Surrogate-model predictions

When FeB-type TiB(101) grown on hexagonal NbSe₂(0001) is calculated with ML-estimated r2SCAN+rVV10, the work of separation W_sep is 2.9 J/m².
We ran ML-estimated r2SCAN+rVV10 on hexagonal Nb₂GaC(0001) grown on cubic InP(111)B (remark: this method failed a lab check: work of separation) and found that its work of separation W_sep is 3.7 J/m².
When orthorhombic BaI₂(001) grown on monoclinic HfS₃(001) is calculated with ML-estimated r2SCAN+rVV10, the work of separation W_sep is 0.2 J/m².
We ran ML-estimated r2SCAN+rVV10 on P-6m2 NbN(10-10) on R-3m KErS2(0001) (remark: this method failed a lab check: work of separation) and found that its work of separation W_sep is 0.4 J/m².
When Ru(0001) on PbF2(111) (fluorite structure) is calculated with ML-estimated r2SCAN+rVV10 (remark: this method failed a lab check: a work of adhesion's change between two substrates), the work of separation W_sep is 1 J/m².
When cubic SrHg(100) grown on tetragonal Zr₅Te₄(110) is calculated with ML-estimated r2SCAN+rVV10, the work of separation W_sep is 1.1 J/m².
When cubic TaIr₃(100) grown on cubic LuRh₂(111) is calculated with ML-estimated r2SCAN+rVV10, the work of separation W_sep is 5.3 J/m².
When 413 MAX phase AlTi₄N₃(0001) grown on FeB-type ZrGe(010) is calculated with ML-estimated r2SCAN+rVV10, the work of separation W_sep is 3.7 J/m².
When cubic TmMg(100) grown on orthorhombic AlInN₂(010) [wurtzite (10-10)] is calculated with ML-estimated r2SCAN+rVV10 (remark: this method failed a lab check: work of separation), the work of separation W_sep is 3.2 J/m².
When cubic LaNi₂(100) grown on tetragonal KAlF₄(001) is calculated with ML-estimated r2SCAN+rVV10 (remark: this method failed a lab check: work of separation), the work of separation W_sep is 0.8 J/m².
We ran ML-estimated r2SCAN+rVV10 on Pnma Sr3SiO(100) on Cmcm TlI(010) and found that its work of separation W_sep is 0.7 J/m².
We ran ML-estimated r2SCAN+rVV10 on orthorhombic TiGe₂(001) grown on cubic RuAl(100) and found that its work of separation W_sep is 5.1 J/m².
When fcc Cu(111) grown on trigonal SiTe₂(01-11) is calculated with ML-estimated r2SCAN+rVV10, the work of separation W_sep is 1.6 J/m².
We ran ML-estimated r2SCAN+rVV10 on tetragonal NbAs(001) grown on trigonal BaMg₂Sb₂(0001) (remark: this method failed a lab check: work of separation) and found that its work of separation W_sep is 2.1 J/m².
When FeB-type TiB(001) grown on cubic ZnSe₂(100) is calculated with ML-estimated r2SCAN+rVV10 (remark: this method failed a lab check: work of separation), the work of separation W_sep is 3.1 J/m².
When orthorhombic LaAsTe(100) grown on hexagonal CdSe(10-10) is calculated with ML-estimated r2SCAN+rVV10, the work of separation W_sep is 0.8 J/m².
We ran ML-estimated r2SCAN+rVV10 on orthorhombic Ca₃SiO(110) grown on high-temperature BaSiO₃(001) and found that its work of separation W_sep is 0.7 J/m².
We ran ML-estimated r2SCAN+rVV10 on tetragonal Bi₂OS₂(001) grown on cubic BaSnO₃(110) and found that its work of separation W_sep is 0.8 J/m².
When Fd-3m LaRh2(110) on F-43m ZnS(110) is calculated with ML-estimated r2SCAN+rVV10 (remark: this method failed a lab check: work of separation), the work of separation W_sep is 1.8 J/m².
We ran ML-estimated r2SCAN+rVV10 on P21/c MoO2(10-1) on P63/mmc MoSe2(0001) (remark: this method failed a lab check: work of separation) and found that its work of separation W_sep is 0.3 J/m².
When P6222 CrSi2(10-10) on P42/nmc HfO2(100) is calculated with ML-estimated r2SCAN+rVV10, the work of separation W_sep is 2 J/m².
We ran ML-estimated r2SCAN+rVV10 on α-Ga(001) grown on monoclinic La₂SiO₅(100) (remark: this method failed a lab check: work of separation) and found that its work of separation W_sep is 0.8 J/m².
We ran ML-estimated r2SCAN+rVV10 on orthorhombic ScSi(111) grown on cubic YH₂(111) and found that its work of separation W_sep is 1.7 J/m².
When orthorhombic FeAl₆(001) grown on rhombohedral ScCl₃(0001) is calculated with ML-estimated r2SCAN+rVV10 (remark: this method failed a lab check: work of separation), the work of separation W_sep is 0.3 J/m².